amorphous As61Ti39 oxide; an ML model of a learned potential; density 3.78 g/cm³
melt-quenched amorphous Si<sub>0.46</sub>Ta<sub>0.37</sub>Al<sub>0.17</sub>O<sub>1.917</sub>N<sub>0.122</sub>; an ML model of a learned potential; density 4.18 g/cm³